A fitted model's guesses for real and hypothetical materials (not first-principles results):

Formula & Symmetry & Theory & (ρλ)_max (worst transport axis) [×10⁻¹⁶ Ω m²] \\
\hline
BiIn$_2$O$_2$ & I4/mmm & ML-DFT (r2SCAN) & 325 \\